| crystal | method | remark | result |
|---|---|---|---|
| P-3m1 Ge2As2Te5(0001) on Pm-3m RbHgF3(100) | ML-r2SCAN+rVV10 with HSE06 band edges | - | valence band discontinuity ΔE_v (positive if higher in Ge2As2Te5) 1.04 eV |
| P63cm GdInO3(10-10) on P63/mmc WSe2(0001) | ML-r2SCAN+rVV10 with HSE06 band edges | 4f levels left out | valence band discontinuity ΔE_v (positive if higher in GdInO3) -1.09 eV |
| LiI (100) on LaTaO4 (100) | ML-r2SCAN+rVV10 with HSE06 band edges | - | valence band discontinuity ΔE_v (positive if higher in LiI) 2.00 eV |
| MgIn2S4 (100) on SnO2 (100) | ML-r2SCAN+rVV10 with HSE06 band edges | - | valence band discontinuity ΔE_v (positive if higher in MgIn2S4) 1.86 eV |
| Nd2O3 (01-11) on TlInSe2 (100) | ML-r2SCAN+rVV10 with HSE06 band edges | 4f levels left out | valence band discontinuity ΔE_v (positive if higher in Nd2O3) -1.44 eV |
| SrSi6N8 (100) on MoSe2 (0001) | ML-r2SCAN+rVV10 with HSE06 band edges | - | valence band discontinuity ΔE_v (positive if higher in SrSi6N8) -1.75 eV |
| AlF3 (0001) on GeO (100) (Pnma) | ML-r2SCAN+rVV10 with HSE06 band edges | - | valence band discontinuity ΔE_v (positive if higher in AlF3) -7.21 eV |
| Ca4As2O (001) on Ba3W2O9 (11-23) | ML-r2SCAN+rVV10 with HSE06 band edges | - | valence band discontinuity ΔE_v (positive if higher in Ca4As2O) 3.86 eV |
| AlSb (110) on Sr4As2O (001) | ML-r2SCAN+rVV10 with HSE06 band edges | - | valence band discontinuity ΔE_v (positive if higher in AlSb) 0.36 eV |
| P-4m2 InGaAs2(100) [zincblende (110)] on P-6c2 SrTiSn3O9(0001) | ML-r2SCAN+rVV10 with HSE06 band edges | - | valence band discontinuity ΔE_v (positive if higher in InGaAs2) 2.78 eV |
| NaErS2 (10-14) on half-Heusler TiFeSb (110) | ML-r2SCAN+rVV10 with HSE06 band edges | 4f levels left out | valence band discontinuity ΔE_v (positive if higher in NaErS2) -1.92 eV |
| P4/nmm NaMgAs(001) on P4/nmm PrSF(001) | ML-r2SCAN+rVV10 with HSE06 band edges | 4f levels left out | valence band discontinuity ΔE_v (positive if higher in NaMgAs) 2.24 eV |
| Ge2Sb2Te5 (0001) on LiI (100) | ML-r2SCAN+rVV10 with HSE06 band edges | - | valence band discontinuity ΔE_v (positive if higher in Ge2Sb2Te5) 1.60 eV |
| InF3 (10-14) on InGaN2 (010) [wurtzite (10-10)] | ML-r2SCAN+rVV10 with HSE06 band edges | - | valence band discontinuity ΔE_v (positive if higher in InF3) -4.00 eV |
| PbTe (110) on CaZn2P2 (10-11) | ML-r2SCAN+rVV10 with HSE06 band edges | - | valence band discontinuity ΔE_v (positive if higher in PbTe) -0.46 eV |
| P63mc CdS(11-20) on Imma MgB7(010) | ML-r2SCAN+rVV10 with HSE06 band edges | - | valence band discontinuity ΔE_v (positive if higher in CdS) -1.16 eV |